Estimates, from a fitted model

Columns: ML-estimated bulk modulus [GPa]; ML-estimated volume per atom V₀ [Å^3]; ML-estimated formation enthalpy per atom [eV/atom]
CoBrO [Pmmn] | 32 17.5 -0.9
F | 4.0 15.2 -0.22
RhTc | 290 13.8 -0.15
Ga₂Co₃Se₂ [R3̄m] | 90 15.3 -0.40
Fe3O | 150 11.1 -0.54
SrMnH9 | 32 9.0 -0.16
Ba₂Sr₃YO₇ | 90 18.0 -3.2
Sn₅Gd₅O₁₇ | 190 13.0 -2.9
PtO₃ | 100 11.3 -0.25
Fe₀.₄Mn₀.₆ | 120 12.2 -0.04
Co₁₂Sm₂As₇ | 150 13.8 -0.49
Y₂Ba₃O₆ | 90 18.3 -3.4
ZnGeO₃ | 200 10.1 -1.9
Pd₈La₅ [I4̄3m] | 90 22 -0.8
HfCuAs | 130 16.0 -0.68
V₂Sc₂SrN₆ | 130 12.7 -1.4
Zr3InAs5 | 100 20 -0.9
Ge₂BS | 44 18.1 -0.28
Mg₁.₅₇Fe₀.₄₃PbO₄ | 140 11.8 -2.0
SrCS₃ | 33 22 -1.1
Sn₁₂Fe₄Y | 80 21 -0.14
Os₄ScP₁₂ | 190 15.0 -0.62
LaSi₁₂ | 90 19.0 -0.10
SrMg₂S₃ | 64 21 -2.0